# Neural-network predictions

We ran ML-r2SCAN+U+rVV10 on AsVO5 (R-3) (remark: without LO-TO splitting) and found that its highest-frequency Γ mode without LO–TO splitting is 1010 cm^-1.